Estimates, from a fitted model

Columns: ML-estimated C33 [GPa]; ML-estimated volume per atom [Å³]; ML-estimated Debye temperature [K]; ML-estimated thermal conductivity [W/m·K]
SbMnO3 | 196, 12.34, 437, 3.9
Cu4GeO6 | 146, 11.31, 384, 4.6
CdCu | 108, 15.72, 231, 170
Al8P2S17 | 57, 22.0, 328, 2.1
Co31Si12 (space group P321) | 377, 10.87, 457, 15
Mg0.99Mn0.01O2H2 | 48.8, 8.19, 576, 16
PrAsS4 | 69, 24.2, 255, 1.5
YSbO3 | 96, 16.39, 311, 3.1
Lu3Ga2GeO3 | 171, 16.05, 297, 12
PtPd2F8 | 76, 13.17, 248, 3.3
KCr(SeO4)2 (space group P-3) | 51, 14.38, 313, 2.7
Sb0.85As0.15 | 46.5, 29.0, 209, 9
Ti2Si7 | 336, 14.44, 697, 42
ReF2 | 183, 13.23, 287, 13
Ce0.85Y0.15FeSi | 105, 19.01, 300, 3.2
CuBrF | 27.3, 18.45, 194, 2.5
CuPbS2 | 81, 22.3, 197, 1.3
Dy2FeEr4Si2 (space group I4/mmm) | 112, 24.2, 249, 1.4
Mg0.029Hf0.029Al0.8478Ga0.0942N (space group P63mc) | 343, 10.80, 821, 13
SrSF6 | 67, 13.67, 274, 1.2
TmOs1.9Y0.1Si2 | 272, 16.43, 310, 18
Cr1.95B0.05O3 (space group R-3c) | 369, 9.52, 722, 12
Gd0.92Ce0.08 | 64, 33.3, 168, 5.4
GdFe2B2C | 279, 11.10, 516, 18
TiP2 | 294, 14.40, 641, 13
Co0.04Ru0.96 | 579, 13.54, 536, 75
AlN0.99O0.01 | 383, 10.37, 964, 150
FINi | 31.7, 20.1, 197, 3.6
CsYF4 | 81, 18.49, 259, 1.9
Co2Te3 (space group R-3c) | 116, 20.6, 253, 6.3